Learned estimates of DFT results for materials that may not exist (not simulated directly)

Formula  Functional  Remark  Static dielectric constant
amorphous Hf88Bi12 oxynitride with 39% N  ML-r²SCAN  a learned potential made the glass  25
amorphous Hf₂₁.₇Zr₉.₃Sr₃.₄O₆₅.₅  ML-r²SCAN  a learned potential made the glass  19
amorphous Ca49La23Si20Al8 oxide  ML-r²SCAN  a learned potential made the glass  14
amorphous Hf69Al19As12 oxide  ML-r²SCAN  a learned potential made the glass  16
amorphous Y₂₁.₆Ge₁₀.₆B₅.₇O₆₂.₁  ML-r²SCAN  a learned potential made the glass  14
amorphous Al79Ba12La9 oxide  ML-r²SCAN  a learned potential made the glass  11
amorphous Ge27Hf25Se48  ML-r²SCAN  a learned potential made the glass  19
amorphous Ga₁₆.₄Al₁₅.₆Zn₇Si₂O₅₉  ML-r²SCAN  a learned potential made the glass  10
amorphous Si₁₈.₅La₁₇.₈O₆₃.₇  ML-r²SCAN  a learned potential made the glass  14
amorphous Hf56W27Ge17 oxide  ML-r²SCAN  a learned potential made the glass  13
amorphous Mg₁₆.₉Zr₁₆.₁Al₇.₂O₅₉.₈  ML-r²SCAN  a learned potential made the glass  16
amorphous Pb₂₃.₅Ti₁₇.₇O₅₈.₈  ML-r²SCAN  a learned potential made the glass  24
amorphous Zn₂₁.₆Si₁₃.₈Sr₇.₈O₅₆.₉  ML-r²SCAN  a learned potential made the glass  10
amorphous Al₂₃Si₁₀.₈Zr₃.₃O₆₂.₈  ML-r²SCAN  a learned potential made the glass  8
amorphous tin-germanium-tellurium-selenium (23 at.% Sn, 23 at.% Ge, 10 at.% Te and 44 at.% Se)  ML-r²SCAN  a learned potential made the glass  27
amorphous Si₁₄.₉La₁₃.₁Ti₇.₅O₆₄.₅  ML-r²SCAN  a learned potential made the glass  15
amorphous Fe61Y24Ge15 oxide  ML-r²SCAN  a learned potential made the glass  15
amorphous Sn86Zn11Hf3 oxide  ML-r²SCAN  a learned potential made the glass  15
amorphous Si22Ge6Te72  ML-r²SCAN  a learned potential made the glass  14
amorphous In48Ge27W25 oxide  ML-r²SCAN  a learned potential made the glass  12
amorphous W₁₇.₁La₉.₈P₂O₇₁.₁  ML-r²SCAN  a learned potential made the glass  12
amorphous Zn₃₉.₈Al₆.₂In₁.₉O₅₂  ML-r²SCAN  a learned potential made the glass  12
amorphous silicon-carbon-oxygen (72 at.% Si, 22 at.% C and 6 at.% O, density 2.650 g/cm³)  ML-r²SCAN  a learned potential made the glass  17
amorphous Si72Al17C11 oxide  ML-r²SCAN  a learned potential made the glass  4.1